formula, symmetry, case, method, remark, ionization potential (IP) [eV]
(350) LaHoS3 surface, P21/m, -, ML-r²SCAN, 4f levels left out, 5.92
C17H18O3, P-1, (011) surface, ML-r²SCAN+rVV10, -, 5.34
Sr4Pb2Ga3Ta3O18, Imm2, (100) surface, ML-r²SCAN, -, 6.19
Ba2GdO3Br, P4/nmm, (101) surface, ML-r²SCAN+U, -, 4.54
ZnInSbF6, P3, (10-10) surface, ML-r²SCAN+rVV10, -, 5.91
(110) NbAl2Br2 surface, Immm, -, ML-r²SCAN+rVV10, -, 4.71
(100) K2Pt3Se4 surface, I4mm, -, ML-r²SCAN, -, 4.26
(1-10) MoSb2O6 surface, P-1, -, ML-r²SCAN, -, 6.61
(01-11) Al2HgO4 surface, P-3m1, -, ML-r²SCAN, -, 6.49
Mg3ZrZn3C2O12, Cmcm, (130) surface, ML-r²SCAN+rVV10, -, 5.76
(001) Sn3WO6 surface, C2/c, -, ML-r²SCAN+rVV10, -, 6.07
K3CaMg2F9, P-3m1, (10-14) surface, ML-r²SCAN, -, 7.75
(102) HgCdZn2S4 surface, I-42m, -, ML-r²SCAN, -, 6.17
(001) tin monosulfide surface, Immm, -, ML-r²SCAN+rVV10, -, 4.43
(310) TlIn3Se4 surface, I422, -, ML-r²SCAN, -, 5.19
TlGaO3, Pnma, (140) surface, ML-r²SCAN, -, 6.85
(100) RbLiZn2O3 surface, P42/mnm, -, ML-r²SCAN, -, 4.17
(010) Sr2ZnSe3 surface, Cc, -, ML-r²SCAN, -, 4.61
Zr3Sn7O20, P2/m, (501) surface, ML-r²SCAN, -, 7.51
(001) AlSbSe surface, Pnma, -, ML-r²SCAN, -, 5.43
(010) Ba3MgTe4 surface, Cc, -, ML-r²SCAN, -, 4.59
KLaTe11S14, C2, (130) surface, ML-r²SCAN, -, 5.26
(001) Ta2VSb3O15 surface, P-42m, -, ML-r²SCAN, -, 8.03
(110) Rb3Ho3Ga8Te12 surface, Cmc21, -, ML-r²SCAN+rVV10, 4f levels left out, 4.36